Output of a DFT surrogate for materials that may not exist (not calculations).

an ML model of a dielectric-dependent hybrid+SOC predicts that Ba0.5Sr0.5TiO3/La0.5Y0.5LuO3 on SrZr0.25Sn0.75O3(001) (remark: this method failed a lab check) has an electron barrier from the first layer into the second of 3.43 eV. an ML model of a dielectric-dependent hybrid+SOC predicts that Ba0.5Sr0.5Zr0.25Hf0.75O3/KTa0.5Nb0.5O3 on BaSnO3(001) (remark: this method failed a lab check) has an electron barrier from the first layer into the second of -2.30 eV. an ML model of a dielectric-dependent hybrid+SOC gives PbSnO3/KNbO3 on SrHf0.5Ge0.5O3(001) (remark: this method failed a lab check) an electron barrier from the first layer into the second of -0.69 eV. an ML model of a dielectric-dependent hybrid+SOC gives the CaTi₀.₅Sn₀.₅O₃/SrTi₀.₅Sn₀.₅O₃ heterojunction on KTaO₃(001) (remark: this method failed a lab check) an electron barrier from the first layer into the second of 0.27 eV. an ML model of a dielectric-dependent hybrid+SOC predicts that the Bi₀.₅La₀.₅ScO₃/NaSbO₃ heterojunction on CaTiO₃(001) (remark: this method failed a lab check) has an electron barrier from the first layer into the second of -1.73 eV. an ML model of a dielectric-dependent hybrid+SOC gives β-Al0.75Ga1.25O3/β-Al0.25In0.5Ga1.25O3 on β-Ga2O3(010) (remark: this method failed a lab check) an electron barrier from the first layer into the second of -1.08 eV. an ML model of a dielectric-dependent hybrid+SOC gives the Ag₀.₅Na₀.₅TaO₃/LaGa₀.₇₅Al₀.₂₅O₃ heterojunction on Sr₀.₅Pb₀.₅SnO₃(001) (remark: this method failed a lab check) an electron barrier from the first layer into the second of 1.57 eV. an ML model of a dielectric-dependent hybrid+SOC gives β-In0.25Ga1.75O3/β-Al1.25Ga0.75O3 on β-Al1.5In0.5O3(001) (remark: this method failed a lab check) an electron barrier from the first layer into the second of 1.27 eV. an ML model of a dielectric-dependent hybrid+SOC gives SrZr0.5Hf0.5O3/BiAl0.25Sc0.75O3 on AgNbO3(001) (remark: this method failed a lab check) an electron barrier from the first layer into the second of -1.31 eV. an ML model of a dielectric-dependent hybrid+SOC predicts that the β-In₀.₂₅Al₀.₇₅GaO₃/β-Al₀.₇₅In₀.₅Ga₀.₇₅O₃ heterojunction on β-Al₁.₅In₀.₂₅Ga₀.₂₅O₃(010) (remark: this method failed a lab check) has an electron barrier from the first layer into the second of -0.60 eV. an ML model of a dielectric-dependent hybrid+SOC gives the Sr₀.₅Pb₀.₅Hf₀.₂₅Ge₀.₇₅O₃/YIn₀.₂₅Al₀.₇₅O₃ heterojunction on Sr₀.₅Pb₀.₅Hf₀.₂₅Ge₀.₇₅O₃(001) (remark: this method failed a lab check) an electron barrier from the first layer into the second of 2.49 eV. an ML model of a dielectric-dependent hybrid+SOC gives the BaTi₀.₇₅Zr₀.₂₅O₃/BaSnO₃ heterojunction on Ba₀.₅Sr₀.₅Hf₀.₂₅Sn₀.₇₅O₃(001) (remark: this method failed a lab check) an electron barrier from the first layer into the second of -0.70 eV. an ML model of a dielectric-dependent hybrid+SOC gives the LaSc₀.₂₅Ga₀.₇₅O₃/YScO₃ heterojunction on La₀.₅Y₀.₅ScO₃(001) (remark: this method failed a lab check) an electron barrier from the first layer into the second of 0.27 eV. an ML model of a dielectric-dependent hybrid+SOC predicts that β-Al0.5Ga1.5O3/β-Al0.5In0.25Ga1.25O3 on β-Al0.25Ga1.75O3(010) (remark: this method failed a lab check) has an electron barrier from the first layer into the second of -0.28 eV. an ML model of a dielectric-dependent hybrid+SOC gives BaSnO3/LaLu0.75Y0.25O3 on YSc0.25In0.75O3(001) (remark: this method failed a lab check) an electron barrier from the first layer into the second of 3.95 eV. an ML model of a dielectric-dependent hybrid+SOC gives β-In0.25Ga1.75O3/β-Al1.25In0.5Ga0.25O3 on β-Al1.5In0.5O3(−201) (remark: this method failed a lab check) an electron barrier from the first layer into the second of 0.68 eV.